Surrogate-model predictions

formula & method & work of separation [J m-2] \\
\hline
RbAlF$_{4}$(001) (P4/mbm)/MoTe$_{2}$(0001) (P6$_{3}$/mmc) interface & surrogate r2SCAN+rVV10 & 0.1 \\